Values estimated by a neural network (not first-principles results):

Compound & Functional & Remark & Electron barrier from the first layer into the second [eV] \\
\hline
Ge/Zn0.6875Cd0.3125S0.8125Se0.1875 heterostructure on a (110) Si0.53125Ge0.46875 substrate & ML-HSE06 + spin-orbit coupling & this method failed a lab check & -0.14 \\
AlxGa1−xSb (x = 0.125)/InxGa1−xSb (x = 0.5) heterostructure on a (001) InAs substrate & ML-HSE06 + spin-orbit coupling & this method failed a lab check & -0.20 \\
AlAs/Si0.96875Sn0.03125 on Ge(110) & ML-HSE06 + spin-orbit coupling & this method failed a lab check & -0.39 \\
In0.6875Al0.125Ga0.1875P/In0.0625Al0.375Ga0.5625P heterostructure on a (001) GaAs substrate & ML-HSE06 + spin-orbit coupling & this method failed a lab check & -0.10 \\
InxGa1−xP (x = 0.5)/ZnS1−xTex (x = 0.375) heterostructure on a (110) Zn0.125Mg0.875S substrate & ML-HSE06 + spin-orbit coupling & this method failed a lab check & 0.08 \\
InAs0.5P0.3125Sb0.1875/Hg0.375Zn0.125Cd0.5Se0.5625Te0.4375 on GaSb(001) & ML-HSE06 + spin-orbit coupling & this method failed a lab check & 0.04 \\
InP0.8125Sb0.1875/Hg0.0625Mg0.9375S0.8125Te0.1875 on ZnSe0.5625Te0.4375(001) & ML-HSE06 + spin-orbit coupling & this method failed a lab check & 0.66 \\
InAs1−xPx (x = 0.625)/GaAs1−xSbx (x = 0.5) heterostructure on a (110) InAs0.3125P0.6875 substrate & ML-HSE06 + spin-orbit coupling & this method failed a lab check & 0.20 \\
In0.9375Ga0.0625As/InAs0.8125Sb0.1875 on InAs0.8125Sb0.1875(001) & ML-HSE06 + spin-orbit coupling & this method failed a lab check & 0.05 \\
HgxMg1−xSe (x = 0.125)/GaAs1−xSbx (x = 0.4375) heterostructure on a (001) InP substrate & ML-HSE06 + spin-orbit coupling & this method failed a lab check & -0.17 \\
In0.125Al0.875As0.4375Sb0.5625/InAs1−xPx (x = 0.625) heterostructure on a (001) In0.75Al0.25As substrate & ML-HSE06 + spin-orbit coupling & this method failed a lab check & -0.92 \\
In0.875Al0.125As0.1875P0.8125/In0.4375Al0.5625As on InAs(001) & ML-HSE06 + spin-orbit coupling & this method failed a lab check & 0.19 \\
Si0.125Ge0.875/ZnS0.4375Se0.5625 on Ge(001) & ML-HSE06 + spin-orbit coupling & this method failed a lab check & 0.01 \\
InxGa1−xSb (x = 0.4375)/InAs heterostructure on a (001) InP substrate & ML-HSE06 + spin-orbit coupling & this method failed a lab check & -0.80 \\
HgxCd1−xSe (x = 0.6875)/AlAs1−xSbx (x = 0.625) heterostructure on a (001) InAs0.75Sb0.25 substrate & ML-HSE06 + spin-orbit coupling & this method failed a lab check & 1.44 \\
GaAs1−xPx (x = 0.0625)/Al0.25Ga0.75As0.5Sb0.5 heterostructure on a (001) GaAs substrate & ML-HSE06 + spin-orbit coupling & this method failed a lab check & 0.28 \\